ML-HSE06 gives ThHf2O6 in C2/m an electronic dielectric constant of 3.80.
ML-r2SCAN predicts that Zn4Ga2O7 in P63/mmc has an electronic dielectric constant of 4.01.
ML-r2SCANh gives LaHf2Al3O10 in Cmcm an electronic dielectric constant of 3.62.
ML-r2SCAN predicts that Mg2OS in Pmmn has an electronic dielectric constant of 4.21.
ML-r2SCAN+rVV10 and PBEsol predicts that Rb9GdTe3Se3 in P-1 has an electronic dielectric constant of 3.95.
ML-r2SCAN and r2SCAN+rVV10 gives Pd(AsF6)2 in P-1 an electronic dielectric constant of 2.36.
ML-r2SCAN gives BeCd4GaAsSeS4 in C2 an electronic dielectric constant of 6.43.
ML-r2SCAN gives SrSnOF4 in Pbcm an electronic dielectric constant of 2.45.
ML-HSE06 predicts that LaNiAl3O7 in Pca21 has an electronic dielectric constant of 3.20.
ML-r2SCAN+U and PBEsol+U predicts that Ca3Sn2O7 in Cmc21 has an electronic dielectric constant of 3.87.
ML-r2SCAN and r2SCAN+rVV10 gives Cs2Zn(SO4)2·6H2O in P21/c an electronic dielectric constant of 2.32.
ML-r2SCAN gives PtP2Se6 in P21/m a r2SCAN high-frequency relative permittivity of 9.9.
ML-r2SCANh predicts that Zn24Ga23SbO24N24 in Cm has an electronic dielectric constant of 4.77.
ML-HSE06 gives SrCu2F8 in C2 an electronic dielectric constant of 2.60.
ML-HSE06 gives CsSr2Fe2P3O14 in P1 an electronic dielectric constant of 3.67.
ML-HSE06 predicts that pyrochlore Dy2Ti2O7 has an electronic dielectric constant of 4.91.